{"compound": "orthorhombic PdSe2(001)/rhombohedral SnS(11-20)", "method": "ML-r²SCAN+rVV10 with HSE06 band edges", "valence-band offset (film minus the substrate) [eV]": -0.3}
{"compound": "LaIn3", "space_group": "P63/mmc", "system": "(20-23) surface", "method": "ML-r²SCAN+rVV10", "work function Φ [eV]": 3.8}
{"compound": "a-GeAsSe (atomic ratio Ge:As:Se = 47:7:46)", "method": "ML-r²SCAN with HSE06's shift", "remark": "a learned potential made the glass; this method failed a lab check", "estimated Tauc gap [eV]": 0.8}
{"compound": "monoclinic Ce2Ru3Ir3B4", "space_group": "P2/m, #10", "system": "(111) face", "method": "ML-r2SCAN", "surface energy γ [J m-2]": 2.3}
{"compound": "Pt(111) on Al-terminated Ti2AlC(0001)", "method": "ML-r²SCAN+rVV10", "remark": "this method failed a lab check", "work of separation [J m-2]": 4.9}
{"compound": "amorphous Sn42Zn32Zr26 oxide", "method": "ML-r²SCAN+rVV10", "remark": "a learned potential made the glass", "Young's modulus [GPa]": 121}
{"compound": "triclinic PtSi29N40", "space_group": "P1, #1", "system": "V_{Si} center, at the chemical potential limit most favorable to the defect", "method": "ML-r²SCAN with HSE06 band edges", "remark": "further charges may be stable", "formation energy (E_F = E_g/2) [eV]": 6.3}
{"compound": "C22H19NOSe", "space_group": "P1", "method": "ML-r²SCAN+rVV10", "estimated electronic band gap [eV]": 2.7}
{"compound": "ScGaSn", "space_group": "F-43m", "method": "ML-r²SCAN+rVV10", "bulk modulus B_0 [GPa]": 68}
{"compound": "Fm-3m Ag(100) on F-43m BeS(111)B", "method": "ML-r²SCAN+rVV10 with HSE06 band edges", "remark": "this method failed a lab check", "electron barrier height [eV]": 2.0}
{"compound": "hexagonal La(0001)/orthorhombic NiSi(111) interface, lattice match 2", "method": "ML-r²SCAN+rVV10", "remark": "this method failed a lab check", "work of separation [J m-2]": 3.4}
{"compound": "cubic Ti3InH", "space_group": "Pm-3m, #221", "system": "(100) face", "method": "ML-r2SCAN", "DFT-r2SCAN adsorption energy of atomic oxygen [eV]": -3.3}
{"compound": "junction between SiGe (6.25% Ge) and ZnCdS (81.25% Zn), pseudomorphic on MgS0.9375Te0.0625(110)", "method": "ML-HSE06 + SOC", "remark": "this method failed a lab check", "valence-band offset (first layer minus the second layer) [eV]": 1.4}
{"compound": "ZnSc2O4 spinel", "method": "ML-r²SCAN, quasi-harmonic to first order", "α_V/3 at 300 K (r2SCAN) [×10⁻⁶ K⁻¹]": 7}
{"compound": "Pd2Si/6H-SiC(000-1) stack", "method": "ML-r²SCAN with HSE06 band edges", "remark": "this method failed a lab check", "electron barrier height [eV]": 1.0}
{"compound": "a-Hf–Ta–O (26.2 at.% Hf, 6.1 at.% Ta and 67.7 at.% O)", "method": "ML-r²SCAN+rVV10", "remark": "a learned potential made the glass", "formation energy [eV atom⁻¹]": -3.6}